Crystal, Functional, Remark, Predicted E_Tauc [eV]
La0.56Y0.37Sr0.07OxNy glass (N/(N+O) = 0.3), ML-r2SCAN with HSE06's shift, a learned potential made the glass; this method failed a lab check, 2.9
B0.75La0.25OxNy glass (N/(N+O) = 0.21), ML-r2SCAN with HSE06's shift, a learned potential made the glass; this method failed a lab check, 5.1
Si0.52In0.32Ti0.16OxNy glass (N/(N+O) = 0.5), ML-r2SCAN with HSE06's shift, a learned potential made the glass; this method failed a lab check, 3.2
amorphous W94Ti6 oxide, ML-r2SCAN with HSE06's shift, a learned potential made the glass; this method failed a lab check, 3.9
Si0.69B0.23Li0.08O1.765 glass, ML-r2SCAN with HSE06's shift, a learned potential made the glass; this method failed a lab check, 7.8
Y0.38Hf0.33Ta0.2Al0.09O1.865 glass, ML-r2SCAN with HSE06's shift, a learned potential made the glass; this method failed a lab check, 5.1
La0.63Al0.37O1.5 glass, ML-r2SCAN with HSE06's shift, a learned potential made the glass; this method failed a lab check, 5.4
La0.74Zr0.14Si0.12OxNy glass (N/(N+O) = 0.44), ML-r2SCAN with HSE06's shift, a learned potential made the glass; this method failed a lab check, 3.0
S67Sb11Te17Y5 glass, ML-r2SCAN with HSE06's shift, a learned potential made the glass; this method failed a lab check, 1.2
In8Se29Te12Zr51 glass, ML-r2SCAN with HSE06's shift, a learned potential made the glass; this method failed a lab check, 2.2
As19Se68Si13 glass, ML-r2SCAN with HSE06's shift, a learned potential made the glass; this method failed a lab check, 1.8
P0.63In0.37O2.13 glass, ML-r2SCAN with HSE06's shift, a learned potential made the glass; this method failed a lab check, 4.8
amorphous Al83Si17 oxynitride with 15% N, ML-r2SCAN with HSE06's shift, a learned potential made the glass; this method failed a lab check, 5.3
Al0.65Ge0.35OxNy glass (N/(N+O) = 0.26), ML-r2SCAN with HSE06's shift, a learned potential made the glass; this method failed a lab check, 4.1
amorphous Ta84Sc16 oxynitride with 40% N, ML-r2SCAN with HSE06's shift, a learned potential made the glass; this method failed a lab check, 3.3
amorphous B47Na29Ge13Zn11 oxide, ML-r2SCAN with HSE06's shift, a learned potential made the glass; this method failed a lab check, 5.2
Te93Zr7 glass, ML-r2SCAN with HSE06's shift, a learned potential made the glass; this method failed a lab check, 0.6
amorphous Sb48S39Te13, ML-r2SCAN with HSE06's shift, a learned potential made the glass; this method failed a lab check, 0.9
As77Si12Zr11 glass, ML-r2SCAN with HSE06's shift, a learned potential made the glass; this method failed a lab check, 1.3
Al12In19Sb20Se49 glass, ML-r2SCAN with HSE06's shift, a learned potential made the glass; this method failed a lab check, 0.9
Ga41Si15Te44 glass, ML-r2SCAN with HSE06's shift, a learned potential made the glass; this method failed a lab check, 1.0
Si0.57La0.36Mg0.07O1.75 glass, ML-r2SCAN with HSE06's shift, a learned potential made the glass; this method failed a lab check, 6.5
amorphous Au41Al40Ba19 oxide, ML-r2SCAN with HSE06's shift, a learned potential made the glass; this method failed a lab check, 3.5
P0.4Hf0.37La0.17Si0.06O2.115 glass, ML-r2SCAN with HSE06's shift, a learned potential made the glass; this method failed a lab check, 6.3